Machine-learning estimates, not calculations

TiTe2(0001) on SrSn(001) / ML-r²SCAN+rVV10 / ideal work of separation: 0.65 J/m2
Cu(110) on NbSe3(10-1) / ML-r²SCAN+rVV10 / ideal work of separation: 1.2 J/m2
Hf3Al3C5(0001) on tetragonal BaTiO3(110) / ML-r²SCAN+rVV10 (remark: this method failed a lab check: work of separation) / ideal work of separation: 2.19 J/m2
LuRh2(111) on CoGa3(111) / ML-r²SCAN+rVV10 / ideal work of separation: 3.46 J/m2
Ca(111) on NbAs(101) / ML-r²SCAN+rVV10 / ideal work of separation: 2.49 J/m2
Pm-3m NiAl(110) on Pm-3m HfRu(111) / ML-r²SCAN+rVV10 / ideal work of separation: 4.12 J/m2
TiAl3(112) on hexagonal CuAlO2(11-20) / ML-r²SCAN+rVV10 (remark: this method failed a lab check: work of separation) / ideal work of separation: 1.41 J/m2
ZnF2(100) on Ca4P2O(001) / ML-r²SCAN+rVV10 / ideal work of separation: 1.56 J/m2
Pm-3n V3Ge(110) on Pnma CaSnO3(001) / ML-r²SCAN+rVV10 (remark: this method failed a lab check: work of separation) / ideal work of separation: 3.97 J/m2
Fd-3m Bi2Ir2O7(100) on C2221 Y3TaO7(010) / ML-r²SCAN+rVV10 (remark: this method failed a lab check: work of separation) / ideal work of separation: 1.35 J/m2
ZrRu(100) on Ti5Si4(001) / ML-r²SCAN+rVV10 / ideal work of separation: 4.73 J/m2
RuB2(100) on SrTl(110) / ML-r²SCAN+rVV10 / ideal work of separation: 2.12 J/m2
AgMg(110) on TiO2(110) (rutile structure) / ML-r²SCAN+rVV10 (remark: this method failed a lab check: a work of adhesion's change between two substrates) / ideal work of separation: 1.62 J/m2
Pb(001)/B-terminated CuAl2-type Mo2B(001) / ML-r²SCAN+rVV10 (remark: this method has passed no lab check, and failed one on pairs that react) / ideal work of separation: 1.6 J/m2
TaIr3(111) on ZrSi(001) / ML-r²SCAN+rVV10 / ideal work of separation: 4.39 J/m2
tetragonal YSi2(001) on LaZn5(0001) / ML-r²SCAN+rVV10 / ideal work of separation: 2.37 J/m2